Surrogate-model predictions

ML-predicted r2SCAN+rVV10 gives Fm3̄m Ir (111) deposited on P6₃/mmc WB₂ (0001) an interface separation energy of 6.1 J m-2.
ML-predicted r2SCAN+rVV10 predicts that P4/mmm FePd (101) deposited on Fm3̄m PbS (100) (remark: this method failed a lab check: work of separation) has an interface separation energy of 1.5 J m-2.